Approximate values: calculated results with some random noise added.

With exchange and correlation described by approximate DFT (r2SCAN), the binding energy of the complex for Ga_Al[0] + V_Al[2−] -> (Ga_Al–V_Al)[2−] (> 0 is attractive) for Ga on Al's site next to a vacancy of Al in wurtzite AlN (P63mc) (remark: Ga_Al–v_Al can rearrange into a lower defect; v_Al can rearrange into a lower defect) is -0.2 eV.
The binding energy of the complex for Si_Ga[+] + V_N[3+] -> (Si_Ga–V_N)[4+] (> 0 is attractive) obtained with approximate hybrid DFT (HSE06) for the vacancy–silicon complex (V_N–Si_Ga) in wurtzite gallium nitride (P63mc, #186) (remark: Si_Ga–v_N(+4) may not be converged) is -1.48 eV.
We consider the hafnium–carbon complex (Hf_Al–C_N) in wurtzite aluminum nitride, for which the approximate hybrid DFT (HSE06) binding energy of the complex for C_N[−] + Hf_Al[+] -> (C_N–Hf_Al)[0] (> 0 is attractive) is about 0.81 eV.
For a system consisting of the vacancy–carbon complex (V_Si–C_Si) in beta-silicon nitride (remark: the host may rearrange around C_Si–v_Si(-2); C_Si–v_Si can rearrange into a lower defect; v_Si can rearrange into a lower defect), the approximate hybrid DFT (HSE06) binding energy of the complex for C_Si[0] + V_Si[2−] -> (C_Si–V_Si)[2−] (> 0 is attractive) is 1.59 eV.
Within approximate hybrid DFT (HSE06), the binding energy of the complex for Fe_Ga[0] + N_O[0] -> (Fe_Ga–N_O)[0] (> 0 is attractive) for the nitrogen–iron complex (N_O–Fe_Ga) in monoclinic gallium oxide comes to 0.1 eV.
With the approximate DFT (r2SCAN) functional, the binding energy of the complex for Hf_Al[2−] + Zr_Al[−] -> (Hf_Al–Zr_Al)[3−] (> 0 is attractive) for the zirconium–hafnium complex (Zr_Al–Hf_Al) in α-alumina (remark: some electrons of Hf_Al–Zr_Al(-3) may be the host's own; some electrons of Hf_Al(-2) may be the host's own) works out to about 1.80 eV.
With approximate DFT (r2SCAN), the binding energy of the complex for H_i[−] + H_i[−] -> (H_i–H_i)[2−] (> 0 is attractive) for the hydrogen–hydrogen complex (H_i–H_i) in wurtzite beryllium oxide is about -0.34 eV.
System: Al on C's site next to P on C's site in C (Fd-3m); functional: approximate hybrid DFT (HSE06); binding energy of the complex for Al_C[0] + P_C[+] -> (Al_C–P_C)[+] (> 0 is attractive): about -0.86 eV.
This section concerns the vacancy–nitrogen complex (V_O–N_O) in A-type lanthanum oxide (remark: the host may rearrange around N_O–v_O(+8); N_O–v_O(+8) may not be converged; the host may rearrange around N_O(+7); N_O(+7) may not be converged; a level of N_O–v_O may be missing), whose binding energy of the complex for Fermi level at the host's own trapped hole's level (> 0 is attractive) in approximate hybrid DFT (HSE06) is -0.94 eV.
For Ca on Zr's site next to La on Zr's site in monoclinic ZrO2 (P21/c) (remark: the host may rearrange around Ca_Zr–La_Zr(+2); the host may rearrange around Ca_Zr(0); the host may rearrange around La_Zr(+2)), the binding energy of the complex for Ca_Zr[0] + La_Zr[2+] -> (Ca_Zr–La_Zr)[2+] (> 0 is attractive) at the approximate hybrid DFT (HSE06) level of theory is 0.68 eV.
